Rough figures, taken from calculations and perturbed at random.

According to approximate r²SCAN, the ΔEm for 3D migration for vanadium diffusing interstitially in diamond-cubic Ge (Fd-3m, No. 227, singly positive, unpaired electrons: 4) equals about 0.55 eV.
The approximate r²SCAN number for the ΔEm for 3D migration of diffusion of the N_{O}-Vac_{O} complex in bixbyite Y2O3 (Ia-3, No. 206, singly negative) (remark: At the highest saddle the closed shell isn't the lowest electronic state) is 1.91 eV.
If approximate r²SCAN is used for Pt diffusing interstitially in wurtzite BeO (P6_3mc, No. 186, net charge 0), the resulting E_mig within the (0 0 1) plane is 1.13 eV.
The approximate r²SCAN value of the ΔEm for 3D migration for Fe diffusing interstitially in bixbyite Y2O3 (Ia-3, No. 206, triply positive, unpaired electrons: 5) is about 1.45 eV.
The entry for Ru migration by the interstitial mechanism in Ge (Fd-3m, diamond-cubic, charge 0, unpaired electrons: 2) records the approximate r²SCAN ΔEm for 3D migration as 0.6 eV.
Applied to C diffusing interstitially in zincblende BN (F-43m, No. 216, net charge 0), approximate HSE gives the ΔEm for 3D migration as 1.72 eV.
We report the approximate HSE ΔEm for 3D migration for As diffusing interstitially in rocksalt MgO (Fm-3m, No. 225, triply positive) as 1.97 eV.
In the case of Ge diffusing interstitially in orthorhombic Si2N2O (Cmc2_1, No. 36, net charge 0), the migration barrier height along [0 0 1] from approximate r²SCAN is 0.99 eV.
This section concerns Li diffusing interstitially in β-Si3N4 (P6_3/m, No. 176, singly positive), whose migration barrier height along [0 0 1] in approximate HSE is 0.14 eV.
As for Au migration by the vacancy mechanism in W (Im-3m, bcc, on W's site, paired with a vacancy of W), the ΔEm for 3D migration with approximate r²SCAN comes out at 1.80 eV.
In this work, the E_mig within the (0 0 1) plane for diffusion of the Ca_{Al}-Vac_{Al} complex in corundum Al2O3 (R-3c, No. 167, net charge -4) (remark: 2 of the search's elastic bands or relaxations gave no result, which could hide a lower path; The guest and the vacancy have formal charges of one sign, so they may repel, and be kept together only by the definition) at the approximate r²SCAN level is about 2.2 eV.
[approximate r²SCAN] The ΔEm for 3D migration for Br diffusing interstitially in garnet Y3Al5O12 (Ia-3d, No. 230, singly positive) is about 0.81 eV.
